Machine-learning estimates, not calculations

Crystal; Symmetry; Case; Theory; Result
θ-Al2O3; -; Sn_Al-H_i pair; ML-estimated HSE06; binding energy (positive if they attract) (Sn_Al(+1) + H_i(+1) → Sn_Al–H_i(+2)) -0.55 eV
Si (silicon); -; complex of interstitial vanadium and a substitutional bismuth atom; ML-estimated DFT-HSE06; binding energy of the complex (positive if bound) for Fermi energy at the conduction band edge 0.55 eV
β-Ga2O3; C2/m; N on O's site next to Sn on Ga's site; ML-predicted HSE06; energy lowering upon pairing, N_O(+1) + Sn_Ga(+1) → N_O–Sn_Ga(+2) -0.52 eV
4H-SiC; -; interstitial Be next to interstitial H; ML-estimated HSE06; equilibrium binding energy at the conduction band's bottom 0.57 eV
wurtzite GaN; P63mc; Ga_i interstitial beside a F atom at an interstitial site; estimated HSE06; binding energy of the +2 complex 2.25 eV
w-AlN; -; Mn interstitial directly beside Hf substituting for Al; ML-estimated HSE06; binding energy with the Fermi level at mid-gap 0.13 eV
zinc-blende SiGe; F-43m; Cr_i-O_i complex, an ordered alloy; ML-estimated HSE06; association energy for Cr_i(+2) + O_i(0) → Cr_i–O_i(+2) 0.53 eV
diamond (C); -; pair made of vanadium on a lattice site and tin on a lattice site; surrogate DFT-HSE06; association energy (isolated defects minus complex) for neutral defects -0.23 eV